{"formula": "non-crystalline Hf0.82La0.13Nb0.05O1.43N0.36", "xc": "ML-r²SCAN+rVV10", "remark": "a learned potential made the glass", "density [g/cm³]": 8.99}
{"formula": "KSc(SO4)2", "sg": "P-3", "xc": "ML-r2SCAN", "mh* [m0]": 6.7}
{"formula": "CdSe/InAs interface, pseudomorphic on GaAs0.875Sb0.125(001)", "xc": "ML-HSE06 with spin–orbit coupling", "remark": "this method failed a lab check", "band offset CBM(InAs) − CBM(CdSe) [eV]": -0.07}
{"formula": "Mg2BeZn3P4", "sg": "P-3m1", "case": "(0001) face", "xc": "an ML model of the study of adsorption in HSE06+D4 (starting from r²SCAN's structures)", "NH3 adsorption energy (HSE06+D4) [eV]": -1.14}
{"formula": "non-crystalline Ta2O5–MgO–TiO2 (49.3 mol% Ta2O5, 44.8 mol% MgO, 6 mol% TiO2)", "xc": "ML-r²SCAN+rVV10", "remark": "a learned potential made the glass", "energy of formation from the elements [eV atom⁻¹]": -3.06}
{"formula": "Ca3PtAg2", "sg": "Cmmm", "xc": "ML-r2SCAN", "plasma frequency ωp [eV]": 5.27}
{"formula": "Ruddlesden-Popper Sr3Fe2O7", "case": "neutral O vacancy defect, O-rich", "xc": "ML-r²SCAN+U", "defect formation enthalpy ΔHf [eV]": 0.63}
{"formula": "KGaSnTe4", "sg": "I422", "xc": "ML-r2SCAN", "r2SCAN electronic dielectric constant": 7.94}
{"formula": "LaMnZn4CuSbO12", "sg": "P-1", "xc": "ML-r²SCAN+U", "mh* [m0]": 5.6}
{"formula": "MnCoGa", "sg": "P63/mmc", "case": "(10-10) surface", "xc": "ML-r2SCAN", "electron work function [eV]": 4.57}
{"formula": "PtMoB2", "sg": "Amm2", "xc": "ML-r2SCAN", "predicted electronic band gap [eV]": 0.00}
{"formula": "NiFeS4", "sg": "P2_1/c", "case": "(100) face", "xc": "ML-r²SCAN+rVV10", "ionisation energy [eV]": 5.05}